Estimated by a model fitted to DFT

Compound	Symmetry	System	Method	Remark	Result
monoclinic HfO2	-	P_O-Zr_Hf complex	ML-HSE06	shallow levels aren't counted	energy of the +5/+3 transition below the conduction band bottom 3.78 eV
3C-SiC	F-43m	O at a C site beside substitutional Hf on the C sublattice	surrogate HSE06	shallow levels aren't counted	ε(+1/0) measured down from the conduction band edge 0.51 eV